crystal, space group, theory, mean intraband plasma frequency [eV]
InAs4Te7, "P-3m1, No. 164", "ML-r²SCAN+rVV10, from the Fermi surface", 1.77